Predictions of a model fitted to DFT (not first-principles results)

When Li4P2O7 (tetralithium pyrophosphate) (space group P21/c) is calculated with ML-r²SCAN, the effective mass of holes is 13 m0.
When Re3Se4F (space group I4122) is calculated with ML-r2SCAN+rVV10, the effective mass of holes is 2.5 m0.
When Y4H4I3Br4Cl (space group R3m) is calculated with ML-r2SCAN+rVV10, the effective mass of holes is 1.5 m0.
When C15H12N6O3Zn (space group P-1) is calculated with ML-r2SCAN+rVV10, the effective mass of holes is 10 m0.
When InAg2YO4 (space group Imma) is calculated with ML-r²SCAN, the effective mass of holes is 1.5 m0.
We ran ML-r2SCAN+rVV10, averaged at 300 K on PbLi2I4 (space group Cmmm) and found that its direction-averaged hole mass is 0.9 m0.
When CuFeMnFrF11 (space group P1) is calculated with ML-r2SCAN+U, the effective mass of holes is 10 m0.
When PdRbF4 (space group C2/c) is calculated with ML-r²SCAN, the effective mass of holes is 2.1 m0.
When MnGe2I6 (space group P-31m) is calculated with ML-r2SCAN+rVV10, the effective mass of holes is 1.4 m0.
We ran ML-r2SCAN+U on CrCaF5 (space group P21/c) and found that its effective mass of holes is 22 m0.
We ran ML-r2SCAN+U on Co6Fe9Mn5O25 (space group P-1) and found that its effective mass of holes is 5 m0.
When VTl2KCl5 (space group Immm) is calculated with ML-r2SCAN+U+rVV10, the effective mass of holes is 15 m0.